Calculated results with some random noise added

hexagonal GaN, Sn_Ga–Sn_Ga pair
functional: approximate HSE06 hybrid DFT
binding energy (positive if they attract) (Sn_Ga(+1) + Sn_Ga(+1) → Sn_Ga–Sn_Ga(+2)): -0.5 eV

ZrO2 (P21/c), Ge migration by the vacancy mechanism, monoclinic, on Zr's site, paired with a vacancy of Zr, charge -4
functional: approximate HSE06 hybrid DFT
migration barrier (along [0 0 1]): 2.88 eV

α-quartz GeO2 (P3121), vacancy of O next to interstitial H
functional: approximate HSE06 hybrid DFT
transition level above valence band (+1/-1): 4.77 eV

bixbyite Sc2O3 (Ia-3, cubic), vacancy-mediated In diffusion on the Sc sublattice, q = -3
functional: approximate r2SCAN meta-GGA
migration barrier (in all three dimensions): 2.21 eV

θ-Al2O3 (C2/m, monoclinic), vacancy-mediated N diffusion on the O sublattice, q = -1
functional: approximate HSE06 hybrid DFT
remark: At the highest saddle the closed shell isn't the lowest electronic state
migration barrier (along [0 1 0]): 4.5 eV

beta-Ga2O3, S_O–N_O pair
functional: approximate HSE06 hybrid DFT
binding energy (positive if they attract) (N_O(+1) + S_O(0) → N_O–S_O(+1)): 1.3 eV

rhombohedral LaAlO3 (R-3c), vacancy of La next to a vacancy of O
functional: approximate HSE06 hybrid DFT
binding energy (positive if they attract) (between neutral defects): 7.69 eV

bulk 2H-MoS2 (P63/mmc, hexagonal), interstitial N (N_i) diffusion, q = 0, unpaired electrons: 1
functional: approximate HSE06 hybrid DFT
migration barrier (within the (0 0 1) plane): 2.48 eV

zincblende InP (F-43m, cubic), interstitial He (He_i) diffusion, q = 0
functional: approximate r2SCAN meta-GGA
migration barrier (in all three dimensions): 0.96 eV

diamond cubic Si (Fd-3m), B on Si's site next to Bi on Si's site
functional: approximate HSE06 hybrid DFT
binding energy (positive if they attract) (Fermi level at the valence band's top): 0.5 eV

ZB GaAs, Sn_Ga–Se_As pair
functional: approximate HSE06 hybrid DFT
binding energy (positive if they attract) (Se_As(+1) + Sn_Ga(+1) + 2 e⁻ → Se_As–Sn_Ga(0)): 0.49 eV

wurtzite AlN (P63mc, hexagonal), V_Al–Zr_Al pair
functional: approximate HSE06 hybrid DFT
transition level above valence band (-1/-2): 2.47 eV

monoclinic HfO2 (P21/c), Al on Hf's site next to interstitial Li
functional: approximate HSE06 hybrid DFT
remark: some electrons of Al_Hf–Li_i(-1) may be the host's own
binding energy (positive if they attract) (Al_Hf(-1) + Li_i(0) → Al_Hf–Li_i(-1)): 1.26 eV

HfZrO4 (Pc, monoclinic), Si_Hf–Si_Hf pair, atomically ordered alloy
functional: approximate HSE06 hybrid DFT
binding energy (positive if they attract) (Si_Hf(0) + Si_Hf(+1) → Si_Hf–Si_Hf(+1)): 1.25 eV

rhombohedral YOF (R-3m, rhombohedral), interstitial Hf (Hf_i) diffusion, q = +4
functional: approximate HSE06 hybrid DFT
remark: r2SCAN's barrier changed by +0.34 eV from the smaller supercell to the larger, so it may not be converged in the cell's size; In r2SCAN the search met a form with two or more host atoms on other elements' sites, 3.1 eV under the path's top; The lowest form's or the saddle's largest moves, in the smaller cell and then in HSE06, add up to over 0.8 Å, so HSE06's value is less sure
migration barrier (within the (0 0 1) plane): 3.86 eV

diamond-cubic C (Fd-3m, cubic), vacancy-mediated Si diffusion on the C sublattice, q = -2
functional: approximate r2SCAN meta-GGA
migration barrier (in all three dimensions): 8 eV

4H-SiC (P63mc), Mg on Si's site next to N on C's site
functional: approximate HSE06 hybrid DFT
binding energy (positive if they attract) (Mg_Si(-1) + N_C(+1) → Mg_Si–N_C(0)): 1.35 eV

alpha-quartz SiO2, B_Si–B_Si pair
functional: approximate HSE06 hybrid DFT
transition level above valence band (-1/-2): 3.71 eV

bixbyite In2O3 (Ia-3, cubic), Sn_In–Mo_In pair
functional: approximate HSE06 hybrid DFT
binding energy (positive if they attract) (Fermi level at the conduction band's bottom): -0.44 eV

α-SnO (P4/nmm), vacancy of Sn next to a vacancy of Sn
functional: approximate HSE06 hybrid DFT
remark: v_Sn–v_Sn(-4) may not be converged
binding energy (positive if they attract) (Fermi level at the conduction band's bottom): -0.41 eV

β-Si3N4 (P63/m, hexagonal), Ti_Si–Mg_Si pair
functional: approximate HSE06 hybrid DFT
remark: the host may rearrange around Mg_Si–Ti_Si(+1)
binding energy (positive if they attract) (Fermi level at the valence band's top): 0.58 eV

MgO (Fm-3m, cubic), V_Mg–Al_Mg pair
functional: approximate HSE06 hybrid DFT
transition level above valence band (+1/0): 0.71 eV

BN (F-43m), Si migration by the interstitial mechanism, zinc-blende, charge +2
functional: approximate HSE06 hybrid DFT
migration barrier (in all three dimensions): 4.04 eV

CuAu-type InGaAs2, V_Ga–Si_Ga pair, atomically ordered alloy
functional: approximate HSE06 hybrid DFT
remark: Si_Ga–v_Ga can rearrange into a lower defect; v_Ga can rearrange into a lower defect
binding energy (positive if they attract) (between neutral defects): 0.75 eV